Estimated by a model fitted to DFT

{"compound": "α-Al2O3", "system": "P interstitial [+3]", "method": "estimated r2SCAN", "long-range migration barrier [eV]": 2.84}
{"compound": "cubic Y2O3", "system": "Li on the Y sublattice adjacent to the V_O defect", "method": "estimated HSE06", "binding energy of the neutral pair [eV]": 6.93}
{"compound": "zinc-blende GaP", "system": "interstitial H next to interstitial O", "method": "estimated HSE06", "binding energy (positive if they attract) (H_i(+1) + O_i(0) → H_i–O_i(+1)) [eV]": 0.55}
{"compound": "InGaZnO4", "space_group": "P2/m", "system": "Ca on In's site next to Si on Zn's site, an ordered alloy", "method": "ML-predicted HSE06", "binding energy at E_F = the conduction band's bottom [eV]": 0.73}
{"compound": "ZnTe", "system": "Co_int^0, zinc-blende", "method": "ML-estimated HSE06", "rate-limiting migration barrier [eV]": 0.35}
{"compound": "ZrSiO4", "space_group": "I41/amd", "system": "1NN complex of substitutional Sc on the Si site with the Ti_Zr substitutional defect", "method": "ML-HSE06", "pair binding energy at total charge +1 [eV]": 0.59}
{"compound": "rock-salt MgO", "system": "silver replacing a magnesium atom next to oxygen on the magnesium site", "method": "ML-estimated HSE06", "binding energy, neutral complex from neutral partners [eV]": 1.6}
{"compound": "monoclinic HfO2", "system": "complex of a single In atom replacing Hf and As on the O sublattice at nearest-neighbour separation", "method": "estimated HSE06", "binding energy (positive if they attract) (As_O(-1) + In_Hf(-1) → As_O–In_Hf(-2)) [eV]": 0.17}
{"compound": "3C-SiC", "system": "B at a site normally held by C with Mn at an interstitial site as its nearest neighbour", "method": "surrogate HSE06", "stabilization energy of the pair in B_C(-1) + Mn_i(+2) → B_C–Mn_i(+1) [eV]": 2}
{"compound": "diamond cubic Si", "system": "interstitial Fe next to interstitial O", "method": "ML-predicted HSE06", "energy gain upon Fe_i(0) + O_i(0) → Fe_i–O_i(0) [eV]": 0.43}
{"compound": "bulk 2H-MoS2", "system": "F on S's site next to Mg on Mo's site", "method": "estimated HSE06", "binding energy (positive if they attract) (F_S(+1) + Mg_Mo(-2) → F_S–Mg_Mo(-1)) [eV]": 2.14}
{"compound": "alpha-quartz SiO2", "space_group": "P3221", "system": "Fe in place of one Si atom paired with an extra, interstitial Cu atom", "method": "ML-estimated HSE06", "remark": "shallow levels aren't counted", "transition level above valence band (0/-2) [eV]": 6.74}
{"compound": "rock-salt TaC", "system": "Sr on the C site paired with a C vacancy", "method": "surrogate r2SCAN", "migration energy [eV]": 4.04}
{"compound": "bixbyite In2O3", "space_group": "Ia-3", "system": "substitutional Na on the In site directly beside P on the O sublattice", "method": "ML-HSE06", "remark": "shallow levels aren't counted", "+4/+3 thermodynamic level (from VBM) [eV]": 1.37}
{"compound": "wurtzite AlN", "system": "Ag_Al-Na_Al complex", "method": "ML-predicted HSE06", "binding energy evaluated at the valence band's top [eV]": 0.3}
{"compound": "cubic InP", "space_group": "F-43m", "system": "nearest-neighbor pair of Ga at a P site and an As atom occupying a P site", "method": "ML-predicted HSE06", "binding energy for As_P(0) + Ga_P(-1) → As_P–Ga_P(-1) [eV]": 0.12}